Machine-learning estimates for materials that may not exist (not first-principles results).

crystal; space group; system; functional; remark; result
ordered In0.8Al0.2P; I-4; -; ML-r2SCAN, quasi-harmonic to first order; -; mean linear thermal expansion coefficient at room temperature from r2SCAN 4.7 ×10⁻⁶ K⁻¹
ordered K1.5Na0.5AgSb; Pm; -; ML-HSE06; -; predicted band gap 1.55 eV
MoP2S2; P-3m1; -; ML-PBE0; -; enthalpy of formation -0.55 eV/atom
BaAu2Sn; P63/mmc; -; ML-r2SCAN; -; modulus of elasticity in shear 18.0 GPa
ClFeO3Sr2; P4/nmm; -; ML-HSE06; -; ε_∞ 3.90
amorphous Ti0.63Zr0.22Mg0.15O1.85; -; -; ML-r2SCAN; a learned potential made the glass; total dielectric constant (electronic + ionic) 26.1
Ge/Si0.9375Sn0.0625 on Si0.1875Ge0.8125(001); -; -; ML-HSE06 + spin-orbit coupling; this method failed a lab check; conduction band offset (Si0.9375Sn0.0625 relative to Ge) -0.61 eV
Sc5Pb3/BP(001) contact; -; -; ML-r2SCAN with HSE06 band edges; this method failed a lab check; n-type SBH 0.76 eV
tungsten molybdenum platinum nitride WMo2PtN; I41/amd; -; ML-r2SCAN, quasi-harmonic to first order; -; mean linear thermal expansion coefficient at room temperature from r2SCAN 6.4 ×10⁻⁶ K⁻¹
1L-PtTe2/As(0001) interface; -; -; ML-r2SCAN+rVV10 with HSE06 band edges; this method failed a lab check; n-type SBH 0.44 eV
Ru; P63/mmc; gallium dissolved at low concentration; ML-r2SCAN; -; heat of solution ΔH_sol from the pure element -0.06 eV
Rb6BaF8; Fm-3m; (111) surface; ML-r2SCAN; -; surface energy 0.25 J/m^2